# Estimates from a network trained on simulations (not calculations)

* AuAg4Ba5 (space group P-3m1, no. 164): ML-r²SCAN 700–1350 nm absorption cross section per volume of a sphere in water in the small-particle limit 17.9 μm²/μm³
* TiTeF8 (space group P2_1/m, no. 11): ML-r²SCAN elastic constant C44 15.8 GPa
* Sn2O(CN2) (space group Pccn, no. 56), substitutional manganese impurity at the tin site: ML-r²SCAN with HSE06 band edges (remark: further charges may be stable) charge-state transition level (0/−) under the CBM 0.25 eV
* KLuSi3Te2S6 (space group P2_1, no. 4): ML-r²SCAN+rVV10 predicted dE_g^dir/d ln V 1.27 eV
* AgLiTiO3 (space group C2/c): ML-HSE predicted energy gap including spin-orbit interaction 3.29 eV
* Ge2As2S7 (space group Pm-3m), at 300 K: ML-r²SCAN+rVV10 frequency at 50% cumulative lattice thermal conductivity 35.9 cm-1
* Hf5Au2Bi2 (space group Cmce, no. 64): ML-r²SCAN reflectivity (633 nm) 50.1 %
* Sr2P4SeO14 (space group P212121), N on Se's site: ML-DD-RSH-CAM (remark: further charges may be stable) charge-state transition level (0/−) under the CBM 3.85 eV
* Ra3NF3 (space group P2_1/m, no. 11): ML-r²SCAN F_vib including zero-point energy at 50 K 26.4 meV per atom
* Y3MnInS7 (space group P6_3, no. 173), at 300 K: ML-r²SCAN frequency at 90% cumulative lattice thermal conductivity 101 cm-1
* Sc5Bi3 (space group P6_3/mcm, no. 193): ML-r²SCAN+rVV10 constant-volume specific heat capacity at 298 K 0.224 J/(g K)
* In0.125Ga0.875As0.1875Sb0.8125/InSb on GaSb(001): ML-HSE06 with spin–orbit coupling predicted band gap E_g of InSb 0.131 eV